| compound | space group | system | theory | remark | result |
|---|---|---|---|---|---|
| MnAgAuAl | P-4m2 | - | ML-r2SCAN | - | square root of the mean-square Fermi velocity 8.7 ×10⁵ m/s |
| C$_{12}$H$_{4}$N$_{2}$Se$_{2}$ | P$\bar{1}$, triclinic | - | ML-r²SCAN+rVV10 | - | electron density-of-states effective mass 3.0 m0 |
| Hg$_{3}$BeSe$_{4}$ | I$\bar{4}$2m, tetragonal | mercury self-interstitial (Hg$_\text{i}$), in the growth that favours it most | ML-r²SCAN+rVV10 with HSE06 band edges | further charges may be stable | energy of formation for net charge -1 with the electron chemical potential at the VBM 3.38 eV |
| GaHfN | Pmn2$_{1}$, orthorhombic | - | ML-r2SCAN | - | D(E$_{F}$) 0.206 per eV per atom |
| ONi6Co | P4/mmm | - | ML-r2SCAN | - | Fermi-level density of states g(E$_{F}$) in the presence of SOC 0.94 per eV per atom |
| NbNi$_{2}$P | Cmcm, orthorhombic | - | ML-r2SCAN | - | minimum unscreened plasma energy over polarizations 2.41 eV |
| Cs$_{2}$K$_{2}$Tl$_{5}$Hg$_{3}$Cl$_{23}$ | P$\bar{4}$3m, cubic | - | ML-r²SCAN+rVV10 shifted to the HSE06 gap | - | long-wavelength refractive index 1.95 |
| Mg$_{2}$NiBi$_{6}$Pd$_{3}$O$_{18}$ | R$\bar{3}$, rhombohedral | - | ML-HSE06 | - | high-frequency polarizability α$_{∞}$ 55.1 Å³ per formula unit |
| TiSbTe$_{4}$ | C2/m, monoclinic | - | ML-r²SCAN+rVV10 | - | second-order elastic constant C$_{33}$ 64 GPa |
| RuPtGaAl | Pmmm, orthorhombic | - | ML-r2SCAN | - | minimum unscreened plasma energy over polarizations 4.26 eV |
| Zr$_{2}$TiGe$_{3}$ | Immm, orthorhombic | - | ML-r2SCAN | - | transverse acoustic velocity 3.17 km s⁻¹ |
| Mn$_{6}$ZnIr | Immm, orthorhombic | - | ML-r2SCAN | - | product of resistivity and electron mean free path along the most favourable axis 14.8 ×10⁻¹⁶ Ω m² |
| CoPdW2O6 | Cmmm | (100) surface | ML-r2SCAN | - | scalar surface stress ½ Tr f (positive if tensile) 0.32 N/m |
| YMgZn$_{2}$ | Fm$\bar{3}$m, cubic | (111) face | ML-r2SCAN | - | scalar surface stress ½ Tr f (positive if tensile) 1.00 N/m |
| MgZnAs2 | P21/c | - | ML-r2SCAN | - | F$_{vib}$ including zero-point energy at 1000 K -405 meV atom⁻¹ |
| LiAc$_{2}$NbO$_{6}$ | P2$_{1}$/c, monoclinic | - | ML-r2SCAN | - | binding energy of the hole polaron 325 meV |